# Estimates from a network trained on simulations for possibly hypothetical materials (not simulated directly)

When triclinic GdLaO7Si2 [P-1, triclinic] is calculated with ML-DFT-r2SCAN, the electron effective mass m* is 40 m_0.
We ran ML-DFT-r2SCAN on a (1 1 0)-oriented monoclinic GeO8Ru6Sr15Te33 surface [P2_1/c, monoclinic] (from the bulk band edges) and found that its ionization potential (IP) is 4.6 eV.
When iron incorporated on the scandium sublattice in monoclinic Al7N8Sc [Cm, monoclinic] is calculated with ML-DD-RSH-CAM (remark: further charges may be stable), the (0/-) charge transition level above the VBM is 3.9 eV.
We ran ML-DFT-r2SCAN on orthorhombic Al2GdN3 [Cmc2_1, orthorhombic] and found that its static dielectric constant is 15.
When monoclinic O24Rh15W [C2, monoclinic] is calculated with ML-DFT-r2SCAN, the estimated band gap E_g is 0.0 eV.
When monoclinic BaCrF7Zn [P2_1/c, monoclinic] is calculated with ML-r2SCAN+U, the enthalpy of formation is -3.3 eV/atom.
We ran ML-DFT-r2SCAN on orthorhombic B4Cu4Ta2Ti3V3 [Imm2, orthorhombic] and found that its estimated band gap E_g is 0.0 eV.
When monoclinic BiF6Ir [P2_1/c, monoclinic] is calculated with ML-DFT-r2SCAN, the hole effective mass m_p* is 7 m_0.
We ran ML-DFT-r2SCAN on a dilute Ni solute in Ir [Fm-3m] and found that its solution energy E_sol (elemental solute reference) is 0.2 eV.
When the interface of CaHfO3 with SrSnO3, pseudomorphic on SrTiO3(001) is calculated with an ML model of a dielectric-dependent hybrid + SOC (remark: this method failed a lab check), the valence-band offset (CaHfO3 minus SrSnO3) is 0.4 eV.
We ran ML-r2SCAN+rVV10 on single-layer GaS in contact with Ti2CCl2 and found that its unrelaxed separation energy per unit area is 0.2 J m-2.
When tetragonal Ga4Si [I4/m, tetragonal] is calculated with ML-DFT-r2SCAN, the electrical resistivity at 300 K is 8 μΩ-cm.
When melt-quenched amorphous Sc2O3/Ta2O5-doped SiO2 (21.1 mol% Sc2O3 and 3.1 mol% Ta2O5) is calculated with ML-DFT-r2SCAN (remark: a learned potential made the glass), the E_form is -3.1 eV/atom.
When orthorhombic Ga2PSbTe4Zn4 [Pmm2, orthorhombic] is calculated with ML-DFT-HSE06, the estimated band gap E_g is 1.3 eV.
We ran ML-r2SCAN+rVV10 on single-layer Bi2Te3 in contact with Cd (0001) and found that its unrelaxed separation energy per unit area is 0.5 J m-2.
We ran ML-DFT-r2SCAN on crystalline Ta3NbC4 on top of a-ZrO2, interfacial oxygen 7 nm⁻² (remark: a learned potential made the glass) and found that its unrelaxed interfacial separation energy per unit area is 2.9 J m-2.
We ran ML-r2SCAN+U on GaNbO4 [Cm] (remark: without LO-TO splitting) and found that its highest Γ-point phonon frequency is 896 cm^-1.
We ran ML-r2SCAN with HSE06's shift on melt-quenched amorphous Si0.85Mg0.15OxNy (N/(N+O) = 0.33) (remark: a learned potential made the glass; this method failed a lab check) and found that its estimated E_g (Tauc) is 5.5 eV.
We ran ML-r2SCAN on a learned potential's paths on migration of the germanium vacancy in hexagonal CuGa3Ge2Y3 [P-62m, hexagonal] (path: the easiest) and found that its migration energy is 1.1 eV.
When a-B9Co79Si12 is calculated with ML-DFT-r2SCAN (remark: a learned potential made the glass), the density is 8.1 g/cc.
When a neutral Y vacancy in Y4CuIn3 [P4/mmm] (Y-rich) is calculated with ML-DFT-r2SCAN, the defect formation energy is 1.5 eV.
When triclinic Co3Cr4O24P6 [P-1, triclinic] is calculated with ML-r2SCAN+U (remark: without LO-TO splitting), the highest Γ-point phonon frequency is 1215 cm^-1.
We ran ML-r2SCAN with HSE06 band edges on the BeCu/CdZnTe2 (001) metal-semiconductor junction (remark: this method failed a lab check) and found that its n-type SBH is 0.7 eV.
When melt-quenched amorphous Co9Sb38Te53 is calculated with ML-r2SCAN+rVV10 (remark: a learned potential made the glass), the modulus of elasticity is 23 GPa.